A fitted model's guesses for materials that may not exist (not first-principles results):

At the ML model of a dielectric-dependent hybrid + spin-orbit coupling level, CaZr0.5Hf0.5O3/PbZrO3 on SrTiO3(001) (remark: this method failed a lab check) shows an electron barrier from the first layer into the second of -1.95 eV.

At the ML model of a dielectric-dependent hybrid + spin-orbit coupling level, the β-AlxIn1−xGaO3 (x = 0.5)/β-(AlxGa1−x)2O3 (x = 0.375) interface grown on β-Al0.25Ga1.75O3(010) (remark: this method failed a lab check) shows an electron barrier from the first layer into the second of 0.94 eV.

According to an ML model of a dielectric-dependent hybrid + spin-orbit coupling, the strontium germanate/Sr0.5Pb0.5Sn0.5Ti0.5O3 interface grown on Ba0.5Pb0.5TiO3(001) (remark: this method failed a lab check) has an electron barrier from the first layer into the second of 2.29 eV.

At the ML model of a dielectric-dependent hybrid + spin-orbit coupling level, the β-(InxGa1−x)2O3 (x = 0.125)/β-Al0.75In0.5Ga0.75O3 interface grown on β-In0.25Ga1.75O3(001) (remark: this method failed a lab check) shows an electron barrier from the first layer into the second of 0.25 eV.

According to an ML model of a dielectric-dependent hybrid + spin-orbit coupling, the β-AlInxGa1−xO3 (x = 0.5)/β-Al0.25In0.5Ga1.25O3 interface grown on β-Al0.5In0.25Ga1.25O3(010) (remark: this method failed a lab check) has an electron barrier from the first layer into the second of -0.33 eV.

At the ML model of a dielectric-dependent hybrid + spin-orbit coupling level, the lead metastannate/CaxPb1−xHfO3 (x = 0.5) interface grown on BaHf0.5Sn0.5O3(001) (remark: this method failed a lab check) shows an electron barrier from the first layer into the second of 1.92 eV.

According to an ML model of a dielectric-dependent hybrid + spin-orbit coupling, the lead metastannate/Y0.5Bi0.5Sc0.75Lu0.25O3 interface grown on GdScO3(001) (remark: this method failed a lab check) has an electron barrier from the first layer into the second of 1.49 eV.

According to an ML model of a dielectric-dependent hybrid + spin-orbit coupling, the lead titanate/KxNa1−xSbO3 (x = 0.5) interface grown on KSbO3(001) (remark: this method failed a lab check) has an electron barrier from the first layer into the second of -1.89 eV.

At the ML model of a dielectric-dependent hybrid + spin-orbit coupling level, the β-Al0.5In0.25Ga1.25O3/β-(AlxIn1−x)2O3 (x = 0.75) interface grown on β-Ga2O3(001) (remark: this method failed a lab check) shows an electron barrier from the first layer into the second of 0.60 eV.

At the ML model of a dielectric-dependent hybrid + spin-orbit coupling level, the β-Al0.5In0.25Ga1.25O3/β-AlxIn1−xGaO3 (x = 0.5) interface grown on β-Al0.25Ga1.75O3(010) (remark: this method failed a lab check) shows an electron barrier from the first layer into the second of -0.36 eV.

According to an ML model of a dielectric-dependent hybrid + spin-orbit coupling, CaSnO3/K0.5Ag0.5Ta0.25Nb0.75O3 on BaSnO3(001) (remark: this method failed a lab check) has an electron barrier from the first layer into the second of -0.59 eV.

At the ML model of a dielectric-dependent hybrid + spin-orbit coupling level, LaGaO3/LaAl0.5Ga0.5O3 on CaTiO3(001) (remark: this method failed a lab check) shows an electron barrier from the first layer into the second of 0.03 eV.